mercury zinc nickel oxide Hg₈Zn₇NiO₁₆ [No. 12], (20-1) face | ML-r²SCAN+rVV10 | VBM depth below vacuum 5.21 eV
Be26PdSe27 [F-43m], (110) surface | ML-r2SCAN | VBM depth below vacuum 5.80 eV